compound & theory & remark & Young's modulus [GPa] \\
\hline
amorphous Al34Zr32Zn19P15 oxide & ML-r2SCAN+rVV10 & a learned potential made the glass & 112 \\